Estimated by a model fitted to DFT

Q: What does estimated r2SCAN+rVV10 give for the beryllium(10-11) [P6₃/mmc]/nickel antimonide (0001) [P6₃/mmc] interface?
A: The separation work is 3.58 J/m2.

Q: What does estimated r2SCAN+rVV10 give for the Sr₄As₂O(110) [I4/mmm]/zirconia(110) [Fm-3m] interface?
A: The separation work is 0.76 J/m2.

Task: estimate the estimated r2SCAN+rVV10 result for the titanium diboride (10-12) [P6/mmm]/niobium tetratelluride (100) [P4/mcc] interface.
Answer: separation work 1.86 J/m2

Q: What does estimated r2SCAN+rVV10 give for the lead titanate (100) [Pm-3m]/barium orthovanadate (01-12) [R-3m] interface?
A: The separation work is 1.13 J/m2.